Estimates for ideal, clean interfaces

Calculations on a film of GaF3(01-12) on PtO2(110) with surrogate r²SCAN+rVV10 yield a work of separation of 0.8 J/m².

Calculations on a film of HfH2(112) on V3B4(001) with surrogate r²SCAN+rVV10 yield a work of separation of 3.54 J/m².